{"formula": "MgZnSn2As4", "sg": "I-4", "xc": "ML-r2SCAN meta-GGA", "CBM effective mass [m_e]": 0.065}
{"formula": "RhO2 on CdS(000-1)", "xc": "ML-r²SCAN with HSE06 band edges", "remark": "this method failed a lab check", "Schottky barrier Φn [eV]": 1.05}